{"compound": "Li3Pt3As2", "space_group": "No. 63", "method": "ML-r2SCAN", "modulus of rigidity [GPa]": 32}
{"compound": "Mg3In2Al", "space_group": "No. 65", "method": "ML-r2SCAN", "modulus of rigidity [GPa]": 23}